| Compound | Space group | System | Functional | Result |
|---|---|---|---|---|
| VCuSi | P2_1/c | - | ML-r²SCAN | interband part of Im ε(ω) at a photon energy of 2 eV 21.0 |
| Ba2O3 | Fdd2 | evaluated at temperature T = 300 K | ML-r²SCAN | lattice contribution to the thermal conductivity with 100 nm grains 1.07 W/m-K |
| RbMoH2Br8 | P-1 | - | ML-r2SCAN+rVV10 | electron DOS effective mass 2.39 m_0 |
| Tl2SnTe4 | C2/m | - | ML-r2SCAN+rVV10 | phonon contribution to the Helmholtz free energy (T = 1000 K) -619 meV/atom |
| Li2SrPuCl8 | P2/m | - | ML-r2SCAN+rVV10 shifted to the HSE06 gap | index of refraction at 589 nm 1.86 |
| Ce8Cu8P7H11 | Imm2 | - | ML-r²SCAN | width of the energy range where the principal components of Re ε differ in sign 0.000 eV |
| SrInScO4 | I4mm | - | ML-r2SCAN shifted to the HSE06 gap | limiting efficiency of a 0.5-micrometre-thick solar cell based on the direct absorption spectrum 0.0 % |
| YH2F | R-3m | - | ML-r2SCAN+rVV10 shifted to the HSE06 gap | limiting efficiency of a 0.5-micrometre-thick solar cell based on the direct absorption spectrum 6.5 % |